Compound  Method  Result
LiO(11-20)/ZrCoBi(110) heterostructure  ML-r2SCAN+rVV10 with HSE06 band edges  valence-band edge of LiO above that of ZrCoBi -1.99 eV
Th3P4(110)/Rh2O3(010) heterostructure  ML-r2SCAN+rVV10 with HSE06 band edges  valence-band edge of Th3P4 above that of Rh2O3 1.09 eV